Rough figures, taken from calculations and perturbed at random

An oxygen divacancy (v_{O}–v_{O}) in ferroelectric orthorhombic hafnium dioxide was studied in approximate HSE06, where its binding energy (positive if they attract) (between neutral defects) equals 0.23 eV.